A fitted model's guesses for possibly hypothetical materials

## Mn9Ge4Ru3 (Pm-3m, No. 221), (111) face
ML-DFT (r2SCAN) results
specific surface energy: 1.54 J/m^2

## La9Al3O2 (P-3m1), (11-20) surface
ML-DFT (r2SCAN) results
vacuum work function: 2.64 eV

## CaSe2O5 (calcium diselenite) (Pbcn, No. 60)
ML-DFT (r2SCAN) results
electronic contribution to the dielectric constant from r2SCAN: 3.10

## CuAu(101) on HfC(001) (rock salt structure)
ML-r²SCAN+rVV10 results
remark: this method failed a lab check
work of interfacial separation per unit area: 2.22 J/m^2

## RbNa2AlO3 (Pnma, No. 62), (011) face
ML-r²SCAN+rVV10 results
ionization energy: 3.06 eV

## Ca3Zn10Cd2O15 (I4/mmm, No. 139)
ML-r²SCAN+rVV10 results
K0: 158 GPa

## amorphous Ga-Si-Ge (19 at.% Si and 18 at.% Ge, balance Ga)
ML-r²SCAN with HSE06's shift results
remark: a learned potential made the glass; this method failed a lab check
estimated optical band gap Eg from the Tauc plot: 0.93 eV

## HfTi4N4 (C2/m, No. 12), (110) face
ML-RPBE results
chlorine adsorption energy calculated with the RPBE functional: -2.43 eV

## junction between β-Al0.75In0.5Ga0.75O3 and β-AlGaO3 on β-Ga2O3(−201)
an ML model of a dielectric-dependent hybrid + spin-orbit coupling results
remark: this method failed a lab check
ΔEc (β-AlGaO3 relative to β-Al0.75In0.5Ga0.75O3): 0.63 eV

## Ca4MnPtS7 (P2_12_12, No. 18)
ML-r²SCAN+U results
electron band mass: 0.98 m0

## CaSn(AlO3)2 (R-3, No. 148), neutral O vacancy, O-rich
ML-DFT (r2SCAN) results
formation energy: 5.06 eV

## amorphous yttrium hafnium oxide (Hf/(Y+Hf) = 0.43)
ML-r²SCAN+rVV10 results
remark: a learned potential made the glass
Young's modulus (Y): 127 GPa